Estimates for ideal, clean interfaces

Within ML-r2SCAN+rVV10, a film of Pd$_{4}$S(100) on V$_{6}$C$_{5}$(0001) is found to have a work of separation of 4.5 J m⁻².
a film of MgAl$_{2}$O$_{4}$(111) on FeP$_{2}$(001) was studied in ML-r2SCAN+rVV10, where its work of separation equals 2.5 J m⁻².
a film of Ti$_{3}$Se$_{4}$(10-10) on 1T'-MoTe$_{2}$(001) was studied in ML-r2SCAN+rVV10, where its work of separation equals 0.9 J m⁻².
Within ML-r2SCAN+rVV10, P4132 Mo3Al2C(100) on Pn-3m Ag2O(110) (remark: this method failed a lab check: work of separation) is found to have a work of separation of 3.5 J m⁻².
a film of Ag$_{2}$F(01-11) on AlAs(110) was studied in ML-r2SCAN+rVV10 (remark: this method failed a lab check: work of separation), where its work of separation equals 1.5 J m⁻².
Within ML-r2SCAN+rVV10, a film of YbIn(110) on Mo(110) is found to have a work of separation of 3.1 J m⁻².
Within ML-r2SCAN+rVV10, Fd-3m LaRu2(100) on Fd-3m NdPt2(110) is found to have a work of separation of 3.5 J m⁻².
a film of Ti$_{3}$O(0001) on MgB$_{2}$(10-10) was studied in ML-r2SCAN+rVV10, where its work of separation equals 6 J m⁻².
a film of ScRh$_{3}$(111) on Nb$_{2}$O$_{5}$(100) was studied in ML-r2SCAN+rVV10 (remark: this method failed a lab check: work of separation), where its work of separation equals 1.9 J m⁻².
a film of Mo$_{3}$Te$_{4}$(10-11) on Si$_{2}$N$_{2}$O(110) was studied in ML-r2SCAN+rVV10 (remark: this method failed a lab check: work of separation), where its work of separation equals 1.1 J m⁻².
Within ML-r2SCAN+rVV10, a film of Co$_{2}$B(101) on RuSi(110) (remark: this method failed a lab check: work of separation) is found to have a work of separation of 4.6 J m⁻².
Within ML-r2SCAN+rVV10, a film of hexagonal Co(0001) on TiSi$_{2}$(010) [Fddd] is found to have a work of separation of 3.9 J m⁻².
I4/mcm Ta2Si(211) on F-43m BN(100) was studied in ML-r2SCAN+rVV10 (remark: this method failed a lab check: work of separation), where its work of separation equals 3.2 J m⁻².
a film of BeSiN$_{2}$(010) on Rb$_{2}$Te(111) was studied in ML-r2SCAN+rVV10, where its work of separation equals 0.5 J m⁻².
Within ML-r2SCAN+rVV10, P2/c ZnWO4(111) on P2/c ScNbO4(11-1) is found to have a work of separation of 1.3 J m⁻².
Within ML-r2SCAN+rVV10, a film of HoN(100) on Ge(111) is found to have a work of separation of 1.3 J m⁻².
a film of TiGe$_{2}$(111) on TaON(100) was studied in ML-r2SCAN+rVV10 (remark: this method failed a lab check: work of separation), where its work of separation equals 1.5 J m⁻².
a film of cubic TaN(100) on RbCaF$_{3}$(100) was studied in ML-r2SCAN+rVV10 (remark: this method failed a lab check: work of separation), where its work of separation equals 1.4 J m⁻².
Within ML-r2SCAN+rVV10, a film of Ti$_{5}$Al$_{2}$C$_{3}$(0001) on TiSe$_{2}$(0001) is found to have a work of separation of 2.9 J m⁻².
Within ML-r2SCAN+rVV10, Fm-3m Au(100) on Im-3m Cs(110) is found to have a work of separation of 1.2 J m⁻².
Within ML-r2SCAN+rVV10, a film of YCo$_{5}$(0001) on Sr(10-10) is found to have a work of separation of 2.5 J m⁻².
Within ML-r2SCAN+rVV10, a film of WSi$_{2}$(110) on YIr$_{2}$(111) is found to have a work of separation of 3.9 J m⁻².
a film of IrGe(101) on TaB$_{2}$(0001) was studied in ML-r2SCAN+rVV10, where its work of separation equals 4.7 J m⁻².
a film of VRh$_{3}$(110) on hexagonal NbN(10-10) was studied in ML-r2SCAN+rVV10, where its work of separation equals 3.3 J m⁻².